{"formula": "amorphous 70.5TiO₂–25.9HfO₂–3.6Nb₂O₅ (mol%)", "xc": "ML-r2SCAN with HSE06's shift", "remark": "a learned potential made the glass; this method failed a lab check", "estimated optical band gap (Tauc) [eV]": 4.1}
{"formula": "Na5MgCu2SbTe6", "sg": "Cmc21", "case": "(100) surface, from the bulk band edges", "xc": "ML-HSE06", "valence band maximum below the vacuum level [eV]": 4.7}
{"formula": "GeNi (2 1 0) surface", "sg": "Pm-3m, #221", "xc": "ML-r²SCAN", "specific surface energy [J/m²]": 0.4}
{"formula": "Li₄RaN₂ (lithium radium nitride)", "sg": "I4₁/amd, #141", "case": "(1 0 1)-oriented surface", "xc": "ML-r²SCAN", "specific surface energy [J/m²]": 0.6}
{"formula": "WIr3 on diamond(110)", "xc": "ML-r2SCAN with HSE06 band edges", "remark": "this method failed a lab check", "barrier height ΦBn [eV]": 4.3}
{"formula": "Ba3PdAl10O20", "sg": "C2/m", "xc": "ML-HSE06", "optical permittivity ε_opt": 3.2}
{"formula": "amorphous As₃₁Sc₈Te₅₄Se₇", "xc": "an ML model of a learned potential", "density ρ [g/cm³]": 5.2}
{"formula": "MnZnPbSe₃ (manganese zinc lead selenide)", "sg": "C2/m, #12", "xc": "ML-r²SCAN", "electron effective mass [m_0]": 0.5}
{"formula": "LuIr₂ (110) (Fd-3m)/Na₂Te (111) (Fm-3m) junction, lattice match 2", "xc": "ML-r2SCAN+rVV10", "remark": "this method failed a lab check", "work of separation (WoS) [J/m²]": 1.2}
{"formula": "AgTi₂(AsO₄)₃ (01-12) surface", "sg": "R-3c, #167", "case": "from the bulk band edges", "xc": "ML-HSE06", "valence band maximum below the vacuum level [eV]": 8.9}
{"formula": "Sr₃In₂As₄ (strontium indium arsenide)", "sg": "Fd-3m, #227", "xc": "ML-r2SCAN+rVV10", "heat of formation [eV atom⁻¹]": -1.0}
{"formula": "Li2Si2O5", "sg": "Aem2", "xc": "ML-r2SCAN, quasi-harmonic to first order", "r2SCAN-calculated average linear thermal expansivity at T = 300 K [10⁻⁶/K]": 9}